Q: What does ML-r2SCAN+rVV10 give for a dilute Si solute in Cu [C2/m]?
A: The heat of solution from its element is -0.12 eV.

Task: estimate the ML-DFT-r2SCAN result for a dilute Ti impurity in face-centered cubic nickel.
Answer: heat of solution from its element -1.45 eV

Q: What does ML-DFT-r2SCAN give for a dilute Al impurity in face-centered cubic platinum?
A: The heat of solution from its element is -2.96 eV.

Q: What does ML-DFT-r2SCAN give for a dilute Si impurity in body-centered cubic molybdenum?
A: The heat of solution from its element is -0.54 eV.